Estimates for ideal, clean interfaces

ML-predicted r2SCAN+rVV10 predicts that Sn(100) on top of TiB(101) (remark: this method has passed no lab check, and failed one on pairs that react) has an interfacial cleavage energy of 2.3 J m-2.
ML-predicted r2SCAN+rVV10 gives Pnma PtGe(001) on Fm-3m ThSe(100) a work of separation (WoS) of 1.91 J m-2.